These calculated values have been blurred a little, so none is exact.

The approximate r2SCAN+rVV10 prediction for the work of separation without relaxation of monolayer antimonene on Ni(100) is about 2.2 J/m^2.
The work of separation without relaxation that approximate r2SCAN+rVV10 assigns to monolayer BiOBr on Ga(010) is about 0.2 J/m^2.
Note that the approximate r2SCAN+rVV10 work of separation without relaxation for SnO monolayer/PtTe is about 0.62 J/m^2.
Property: work of separation without relaxation; system: arsenene monolayer/CoSi2(111); approximate r2SCAN+rVV10 value: about 0.85 J/m^2.
The approximate DFT-r2SCAN data give the ideal work of separation with unrelaxed surfaces for Tl3Zr deposited on amorphous SiO2 (remark: a learned potential made the glass) as 0.59 J/m^2.
With exchange and correlation described by approximate DFT-r2SCAN, the ideal work of separation with unrelaxed surfaces for crystalline HfWC2 on amorphous HfSiO4 with 7 O/nm² between them (remark: a learned potential made the glass) is about 2.32 J/m^2.
The ideal work of separation with unrelaxed surfaces for Nb3Ti on amorphous HfO2 (remark: a learned potential made the glass), according to approximate DFT-r2SCAN, is 3.3 J/m^2.
Note on largely disordered NiZr deposited on amorphous ZrO2, interfacial oxygen 7 nm⁻² (remark: a learned potential made the glass): ideal work of separation with unrelaxed surfaces with approximate DFT-r2SCAN is about 3.93 J/m^2.
Checked the approximate DFT-r2SCAN ideal work of separation with unrelaxed surfaces for crystalline Cd deposited on amorphous ZrO2 (remark: a learned potential made the glass) and got 0.16 J/m^2.
Property: work of separation without relaxation; system: TiS3 monolayer/Ag(111); approximate r2SCAN+rVV10 value: 0.98 J/m^2.
If approximate DFT-r2SCAN is used for crystalline ReW deposited on amorphous HfO2, interfacial oxygen 4.5 nm⁻² (remark: a learned potential made the glass), the resulting ideal work of separation with unrelaxed surfaces is 3.7 J/m^2.
Method: approximate r2SCAN+rVV10; property: work of separation without relaxation; structure: monolayer BiOI on Sb(01-12); value: 0.6 J/m^2.
Turning to largely disordered Tl deposited on amorphous Al2O3, interfacial oxygen 2 nm⁻² (remark: a learned potential made the glass), the approximate DFT-r2SCAN ideal work of separation with unrelaxed surfaces amounts to about 1.50 J/m^2.
We consider crystalline MoTiN2 deposited on amorphous Al2O3, interfacial oxygen 2 nm⁻² (remark: a learned potential made the glass), for which the approximate DFT-r2SCAN ideal work of separation with unrelaxed surfaces is 2.59 J/m^2.
Method: approximate DFT-r2SCAN; property: ideal work of separation with unrelaxed surfaces; structure: crystalline Ti3NbN4 deposited on amorphous Al2O3, interfacial oxygen 2 nm⁻² (remark: a learned potential made the glass); value: 3.0 J/m^2.
Q: What is the approximate DFT-r2SCAN ideal work of separation with unrelaxed surfaces for Ta3Ga deposited on amorphous ZrO2 (remark: a learned potential made the glass)? A: 2.5 J/m^2.
In this work, the work of separation without relaxation for MoSi2N4 monolayer/Ru(11-20) at the approximate r2SCAN+rVV10 level is 0.55 J/m^2.
